Machine-learning estimates, not calculations

| Formula | Theory | Work of separation (WoS) [J/m²] |
|---|---|---|
| MnPd(110) (P4/mmm) on a Pt(111) (Fm-3m) substrate | surrogate r2SCAN+rVV10 | 4.1 |